Estimates, from a fitted model

# ML-estimated bulk modulus [GPa]; ML-estimated atomic volume [Å³]; ML-estimated room-temperature thermal conductivity [W m⁻¹ K⁻¹]; ML-estimated Young's modulus E [gigapascals]
Al2Si 77, 18.1, 68, 90
Hf<sub>0.61</sub>Se<sub>2</sub>Ti<sub>0.39</sub> 38, 24, 2.87, 56
Mg<sub>0.72</sub>Fe<sub>0.28</sub>O (magnesium iron oxide) 160, 9.6, 9.5, 240
NbFO 120, 12.3, 6.7, 160
SrTmO<sub>2</sub>Cl 80, 18.0, 3.31, 110
ZnH (zinc hydride) 49, 10.5, 7.0, 66
cubic Zr-Y compound Zr<sub>7</sub>Y<sub>3</sub> [#229] 66, 26, 12.5, 72
orthorhombic EuFe<sub>2</sub>O<sub>4</sub> (europium iron oxide) [#62] 130, 12.6, 4.23, 140
Sr3As2 39, 32, 1.51, 50
V-Ga compound VGa<sub>4</sub> 80, 17.2, 8.3, 150
La3Zn22Te3Pd3 80, 18.4, 20.0, 100
Ba<sub>3</sub>MoNb<sub>0.3</sub>Ta<sub>0.7</sub>O<sub>8.5</sub> 73, 15.2, 1.10, 110
Ta3Cu3SbP30 73, 18.0, 3.71, 130
Br0.38Se0.62 12, 30, 0.93, 17
HfCr<sub>2</sub>B<sub>4</sub> (hafnium chromium boride) 240, 9.2, 25.6, 430
HP<sub>3</sub> 13, 19.3, 8.8, 28